Surrogate-model predictions

{"compound": "Fm-3m La(111) on P21/m ZrSe3(001)", "method": "estimated r²SCAN+rVV10", "remark": "this method failed a lab check: work of separation", "ideal work of separation [J/m2]": 2.1}
{"compound": "monoclinic HfO2 (10-1) on a Th3N4 (0001) substrate", "method": "estimated r²SCAN+rVV10", "ideal work of separation [J/m2]": 1.96}
{"compound": "Zr2Si (101) on a TbAs (100) substrate", "method": "estimated r²SCAN+rVV10", "ideal work of separation [J/m2]": 1.93}
{"compound": "P-6m2 MoC(10-10) on I4/mcm Ni2B(101)", "method": "estimated r²SCAN+rVV10", "ideal work of separation [J/m2]": 4.54}
{"compound": "Pnma NiGe(011) on Pnma Ca2SiO4(110)", "method": "estimated r²SCAN+rVV10", "remark": "this method failed a lab check: work of separation", "ideal work of separation [J/m2]": 0.76}
{"compound": "TaN (10-10) [P-6m2] on a Sr3SiO (010) substrate", "method": "estimated r²SCAN+rVV10", "remark": "this method failed a lab check: work of separation", "ideal work of separation [J/m2]": 1.24}
{"compound": "Pt (110) on a BaAg2 (011) substrate", "method": "estimated r²SCAN+rVV10", "ideal work of separation [J/m2]": 2.71}
{"compound": "NbB (001) on a ScB2 (11-20) substrate", "method": "estimated r²SCAN+rVV10", "ideal work of separation [J/m2]": 3.86}
{"compound": "Mo2N (001)/Be (0001) interface", "method": "estimated r²SCAN+rVV10", "remark": "this method has passed no lab check, and failed one on pairs that react", "ideal work of separation [J/m2]": 3.27}
{"compound": "Pnnm In4Se3(100) on Amm2 BaTiO3(100)", "method": "estimated r²SCAN+rVV10", "ideal work of separation [J/m2]": 0.74}
{"compound": "CaTi2O4 (010) on a VN (100) substrate", "method": "estimated r²SCAN+rVV10", "ideal work of separation [J/m2]": 2.19}
{"compound": "LiRhO2 (0001) on a Cu3PSe4 (110) substrate", "method": "estimated r²SCAN+rVV10", "ideal work of separation [J/m2]": 0.49}